Estimates for ideal, clean interfaces

compound; functional; remark; interfacial work of separation [J/m^2]
cubic LaTe(100)/tetragonal LaOBr(001); ML-predicted r2SCAN+rVV10; this method failed a lab check: work of separation; 0.37
tetragonal Ta5Si3(101)/orthorhombic BiNbO4(010); ML-predicted r2SCAN+rVV10; this method failed a lab check: work of separation; 2.64
cubic Ni3Si(111)/cubic ThRh3(100); ML-predicted r2SCAN+rVV10; -; 4.33
cubic HfRu(110)/cubic Nb(111); ML-predicted r2SCAN+rVV10; -; 3.85
Imm2 Cu2SnTe3(101) on Fm-3m PbSe(111); ML-predicted r2SCAN+rVV10; this method failed a lab check: work of separation; 0.43
Fm-3m ThP(100) on Cmcm YGe3(021); ML-predicted r2SCAN+rVV10; -; 1.29
cubic Ge(110)/tetragonal LaOF(100); ML-predicted r2SCAN+rVV10; -; 1.27
cubic HfMo2(110)/orthorhombic LaGaO3(100); ML-predicted r2SCAN+rVV10; this method failed a lab check: work of separation; 3.14
Cmc21 MoP2(111) on Fm-3m Co(111); ML-predicted r2SCAN+rVV10; -; 3.53
orthorhombic Ni2Si(100)/cubic GaP(111)B; ML-predicted r2SCAN+rVV10; this method failed a lab check: work of separation; 2.89
cubic Ir(110)/cubic Cu(100); ML-predicted r2SCAN+rVV10; -; 4.16
Ca(001) deposited on TaN(10−10) (tungsten carbide structure); ML-predicted r2SCAN+rVV10; this method has passed no lab check, and failed one on pairs that react; 2.1
cubic Cs(100)/cubic ZnTe(100); ML-predicted r2SCAN+rVV10; this method failed a lab check: work of separation; 1.02
cubic Ni3Ge(100)/cubic ZrC(100); ML-predicted r2SCAN+rVV10; -; 3.67
I4/mcm SrS2(001) on P-4m2 CdZnTe2(100) [zincblende (110)]; ML-predicted r2SCAN+rVV10; -; 0.55
Fdd2 Y3Ge5(001) on P63/mmc PtSb(10-10); ML-predicted r2SCAN+rVV10; -; 1.53
Ga(010) on LiYF4(101) (scheelite structure); ML-predicted r2SCAN+rVV10; this method failed a lab check: a work of adhesion's change between two substrates; 0.38
cubic RuAl(100)/orthorhombic Pd3Te2(110); ML-predicted r2SCAN+rVV10; -; 3.53
orthorhombic PtGe(001)/rhombohedral Sr2NI(11-20); ML-predicted r2SCAN+rVV10; this method failed a lab check: work of separation; 1.38
cubic Pt(100)/tetragonal K2PtCl4(001); ML-predicted r2SCAN+rVV10; this method failed a lab check: work of separation; 0.33
orthorhombic Nb2B3(010)/tetragonal Hf2Si(001); ML-predicted r2SCAN+rVV10; -; 4.74
cubic LuPd(111)/cubic Cr(100); ML-predicted r2SCAN+rVV10; -; 2.69
I-42d ZnSiAs2(110) on P-4m2 InGaSb2(100) [zincblende (110)]; ML-predicted r2SCAN+rVV10; -; 0.74
tetragonal TiH2(101)/cubic Ta(110); ML-predicted r2SCAN+rVV10; -; 3.92
tetragonal RuO2(100)/cubic ScB12(110); ML-predicted r2SCAN+rVV10; -; 4.62
trigonal Ta2C(0001)/orthorhombic RbO(011); ML-predicted r2SCAN+rVV10; this method failed a lab check: work of separation; 0.47
I41/a BaWO4(112) on P4/nmm BiOCl(001); ML-predicted r2SCAN+rVV10; -; 0.44
tetragonal Mo2N(100)/cubic Au(110); ML-predicted r2SCAN+rVV10; -; 2.76
tetragonal ZrAl3(001)/tetragonal Zr3Te(100); ML-predicted r2SCAN+rVV10; -; 2.59
I-4 Ni3P(101) on P63/mmc Hf(0001); ML-predicted r2SCAN+rVV10; -; 4.7
cubic Fe3O4(110)/orthorhombic AgCuS(110); ML-predicted r2SCAN+rVV10; this method failed a lab check: work of separation; 0.88
hexagonal Nb3S4(11-20)/tetragonal BaS3(101); ML-predicted r2SCAN+rVV10; this method failed a lab check: work of separation; 0.48